Estimated by a model fitted to DFT

Formula & Theory & Remark & Result \\
\hline
CuPd(110) on top of KMgF3(110) & estimated r2SCAN+rVV10 & this method failed a lab check: a work of adhesion's change between two substrates & work of separation (WoS) 0.53 J/m² \\
Ga(010) on SiO2(101) (α-cristobalite structure) & estimated r2SCAN+rVV10 & this method failed a lab check: a work of adhesion's change between two substrates & work of separation (WoS) 0.24 J/m² \\
ZrGe2(010)/HfIr3(100) & estimated r2SCAN+rVV10 & - & work of interfacial separation 6.02 J/m² \\
I4/mmm ZrH2(112) on Fm-3m Al(110) & estimated r2SCAN+rVV10 & - & work of interfacial separation 2.01 J/m² \\
ZnSb2O6(101)/TiNiSn(110) & estimated r2SCAN+rVV10 & - & work of interfacial separation 2.5 J/m² \\
Sn(100) on top of ZnTiO3(0001) & estimated r2SCAN+rVV10 & this method failed a lab check: a work of adhesion's change between two substrates & work of separation (WoS) 0.62 J/m² \\
Nb(100)/MnPd(001) & estimated r2SCAN+rVV10 & - & work of interfacial separation 4.06 J/m² \\
I4/mmm Gd2BiO2(101) on P-6m2 MoP(10-11) & estimated r2SCAN+rVV10 & - & work of interfacial separation 1.89 J/m² \\
TaC(100)/Cu2ZnSnSe4(100) & estimated r2SCAN+rVV10 & this method failed a lab check: work of separation & work of interfacial separation 0.91 J/m² \\
LaCd(100)/Ba3P4(010) & estimated r2SCAN+rVV10 & this method failed a lab check: work of separation & work of interfacial separation 1.27 J/m² \\
Fm-3m Rh(110) on P4mm PbTiO3(100) & estimated r2SCAN+rVV10 & this method failed a lab check: work of separation & work of interfacial separation 2.07 J/m² \\
NiTe2(0001)/InGaSb2(100) [zincblende (110)] & estimated r2SCAN+rVV10 & this method failed a lab check: work of separation & work of interfacial separation 0.39 J/m² \\
Tl(10-10)/Ti2AlC(0001) & estimated r2SCAN+rVV10 & - & work of interfacial separation 2.43 J/m² \\
Ba2In2O5(100)/CaNb2O4(100) & estimated r2SCAN+rVV10 & - & work of interfacial separation 3.09 J/m² \\
P6/mmm YGa2(10-11) on R-3m RbYS2(0001) & estimated r2SCAN+rVV10 & this method failed a lab check: work of separation & work of interfacial separation 0.26 J/m² \\
Fm-3m ScSe(100) on I4/mcm Ir3Si(001) & estimated r2SCAN+rVV10 & - & work of interfacial separation 3.4 J/m² \\